Surrogate-model predictions for materials that may not exist

Compound; Symmetry; Case; Theory; Remark; Result
K5CuAs2; P63/mmc; -; ML-r2SCAN+rVV10; -; total (electronic + ionic) dielectric constant 11.2
Sr4RhTaO8; Cmmm; W(Ta); ML-r2SCAN with HSE06 band edges; further charges may be stable; (+/0) level relative to the valence band maximum 2.41 eV
monolayer PtTe2 on Au(100); -; -; ML-r2SCAN+rVV10 with HSE06 band edges; this method failed a lab check; electron barrier height 0.79 eV
Ti5Si4(001)/ScAl3N4(010) [wurtzite (11-20)] interface; -; -; ML-r2SCAN+rVV10; this method failed a lab check; separation work 2.28 J/m2
La2Rh4PdGe3; P-4m2; -; ML-r2SCAN; -; predicted energy gap 0.00 eV
InTaN2; P6_3/mmc; neutral V(N), nitrogen chemical potential at its upper limit; ML-r2SCAN; -; E_f 2.29 eV
Sc2TcRu; Fm-3m; -; ML-r2SCAN; -; formation enthalpy -0.28 eV per atom
a-ZrO2 with an AgCa overlayer; -; -; ML-r2SCAN; a learned potential made the glass; unrelaxed work of adhesion 2.69 J/m2
Ba2Sr6Al8V6BrO29; P2_1/c; -; ML-r2SCAN+U; without LO-TO splitting; highest-frequency Γ mode without LO–TO splitting 905 cm-1
Fe(110) coating on B2O3(01−11); -; -; ML-r2SCAN+rVV10 with HSE06 band edges; -; electron barrier height 3.29 eV
HfW4C5; R3m; (11-20) surface; ML-r2SCAN; -; vacuum work function 4.51 eV
(10-10)-oriented Li2GeN surface; P6_3/mmc; -; ML-PBEsol; -; vacuum work function 2.76 eV
Mg3CdCl8; R-3m; -; ML-r2SCAN+rVV10; -; hole mass 2.47 m0
(112)-oriented SrZnS2 surface; P-4m2; -; ML-r2SCAN; -; VBM depth below vacuum 4.93 eV
Y3AlZn2Ni6Au3; R3m; -; ML-r2SCAN; -; predicted energy gap 0.00 eV
(30-32)-oriented Mg2Ag6Ga surface; P-62m; -; ML-r2SCAN; -; vacuum work function 4.14 eV